Estimates for ideal, clean interfaces

surrogate r2SCAN+rVV10 run on Ce(001) bonded to C-terminated ζ-Fe2N-type W₂C(110) (remark: this method has passed no lab check, and failed one on pairs that react) finished: reversible work per unit area to separate the interface into two free surfaces = 3.99 J m⁻²